Surrogate-model predictions

A pair made of a vanadium interstitial defect and hafnium-site phosphorus in monoclinic hafnia was studied in ML-predicted DFT-HSE06 (remark: shallow levels aren't counted), where its (0/−) charge transition level above the VBM equals 4.23 eV.